formula	symmetry	theory	logarithmic volume derivative of the magnetic moment
C₄Si₄Ta₁₂V₇Zr	P4mm, #99	ML-r2SCAN	8.61